Output of a DFT surrogate for possibly hypothetical materials (not simulated directly):

compound; symmetry; system; theory; result
Sr2GePb2CF16; No. 6; (101) surface, from the bulk band edges; ML-HSE; ionization potential 9.33 eV
PdPtBi6 intermetallic; No. 12; Pd/Pt site exchange, charge: 0; ML-r²SCAN; energy to exchange two nearby atoms 0.19 eV